ML-r²SCAN predicts that In4Ga9Sb2Pd9 (P-3m1) has a reflectance at a wavelength of 650 nm of 66.6 %.